A fitted model's guesses

Q: What does ML-r2SCAN+rVV10 give for Ni₂CuSe₄ in bilayer form (remark: this method failed a lab check)?
A: The work of separation is 0.51 J/m².

Task: estimate the ML-r2SCAN+rVV10 with HSE06 band edges result for InAs(100) (F4̄3m) contacted by ScAs(100) (Fm3̄m) (remark: this method failed a lab check).
Answer: electron barrier 0.0 eV

Q: What does ML-r2SCAN+rVV10 with HSE06 band edges give for an Y-for-Cd substitution (Y_Cd) in Cd₂Se₃Zn in Imm2, #44 (remark: further charges may be stable)?
A: The transition level above valence band (+1/0) is 1.7 eV.

Task: estimate the ML-r2SCAN+U result for Sc4Fe6Ni5O20 in P42/m.
Answer: formation energy -2.2 eV per atom

Task: estimate the ML-r2SCAN result for O₅TeZn₂ in Pna2₁, #33 (for T = 300 K).
Answer: isotopically pure lattice thermal conductivity 2.6 W/(m K)

Task: estimate the ML-HSE06 result for Cu3SiO5 in Pmma.
Answer: formation energy -1.4 eV per atom

Q: What does ML-r2SCAN, quasi-harmonic to first order give for AlGeTi₆ in P6̄m2, #187?
A: The mean linear thermal expansion at 300 K by r2SCAN is 9 10⁻⁶/K.

Q: What does ML-HSE06 give for Cs₂S₅Si₂ in Pnma, #62?
A: The estimated band gap is 4.2 eV.

Task: estimate the ML-HSE06 result for Ca₆OSe₅ in C2/m, #12.
Answer: electronic permittivity 4.8

Q: What does ML-r2SCAN+rVV10 give for thallium tetrachlorogallate in C2/c, #15?
A: The bulk modulus is 15 GPa.

Task: estimate the ML model of a dielectric-dependent hybrid + SOC result for the SrHfO₃–PbHfO₃ heterointerface (substrate: BaSn₀.₅Ge₀.₅O₃(001)) (remark: this method failed a lab check).
Answer: electron barrier from the first layer into the second -1.8 eV

Task: estimate the ML-r2SCAN result for an amorphous SiO₂–HfO₂ dielectric stack incorporating a layer of Be–Tl–O with cation fractions of 50% Be and 50% Tl (remark: a learned potential made the glass; this method failed a lab check; the HfO2 is largely crystalline).
Answer: threshold shift -0.72 V